Surrogate-model predictions

ML-HSE06 predicts that the Cr interstitial next to a single B atom replacing Sn in rutile SnO2 has a fixed-charge binding energy (q = +2) of 2.82 eV.
ML-predicted HSE06 gives K substituting for Zn as a nearest neighbour of the Ta_Zn substitutional defect in zinc-blende ZnS (F-43m) a binding energy (positive if they attract) (K_Zn(-1) + Ta_Zn(+1) → K_Zn–Ta_Zn(0)) of 0.49 eV.
ML-estimated HSE06 predicts that interstitial Ga next to interstitial O in β-Ga2O3 has a complex binding energy, Ga_i(+3) + O_i(0) → Ga_i–O_i(+3) of 0.46 eV.
surrogate HSE06 gives a nearest-neighbor pair of interstitial C and F at a C site in 4H-SiC a binding energy of the neutral pair of 4.99 eV.
ML-predicted hybrid DFT (HSE06) gives a pair made of vanadium at an interstitial site and a strontium-on-boron substitution in cubic BAs (No. 216) an Eb (EF = Ev + Eg/2, isolated defects minus complex) of 1.12 eV.
ML-HSE06 predicts that Cl occupying one Se site in the first coordination shell of one Mg atom in place of a host W atom in 2H-WSe2 (P63/mmc) has a binding energy in the neutral charge state of 2.36 eV.
estimated HSE06 gives Lu in place of one Hf atom paired with Sc replacing a Hf atom in HfO2 (Pca21) a reaction energy gain for Lu_Hf(+1) + Sc_Hf(+1) → Lu_Hf–Sc_Hf(+2) of 0.82 eV.
ML-estimated HSE06 gives the Fe interstitial paired with substitutional Sn on the Al site at nearest-neighbour distance in rhombohedral LaAlO3 (R-3c) a binding energy associated with Sn_Al(0) + Fe_i(0) + e⁻ → Sn_Al–Fe_i(-1) of 0.41 eV.
ML-HSE06 gives I on N's site next to a vacancy of N in wurtzite GaN a reaction energy gain for I_N(+2) + v_N(0) → I_N–v_N(+2) of 1.06 eV.
estimated HSE06 predicts that In on Mg's site next to P on Mg's site in MgO (Fm-3m) has a pair binding energy for a Fermi level at the valence band's top of -0.96 eV.
ML-estimated HSE06 predicts that zinc replacing an indium atom paired with a nitrogen atom at an interstitial site in zinc-blende InP has a binding energy with the Fermi level at the conduction band's bottom of -0.12 eV.
ML-HSE06 predicts that substitutional hafnium on the molybdenum sublattice next to interstitial oxygen in molybdenite (MoS2) (P63/mmc) has a charge-conserving binding energy for Hf_Mo(0) + O_i(0) → Hf_Mo–O_i(0) of 0.48 eV.
estimated HSE06 gives the Fe_Al-Mn_Al complex in wurtzite AlN a binding energy of the pair in charge state -1 of 0.29 eV.
surrogate HSE06 predicts that a complex of a Zn_Ge substitution and an extra, interstitial carbon atom in rutile GeO2 has a neutral complex dissociation energy of 5.75 eV.
ML-estimated HSE06 gives the La_Hf-Lu_Zr complex in Hf0.5Zr0.5O2 in hafnia's polar orthorhombic form, with Hf and Zr in alternate (001) planes a binding energy (Fermi level at the conduction band's bottom) of -0.12 eV.
surrogate HSE06 gives interstitial Na adjacent to a single F atom replacing O in α-quartz SiO2 an energy lowering upon pairing, F_O(-1) + Na_i(-1) → F_O–Na_i(-2) of 0.1 eV.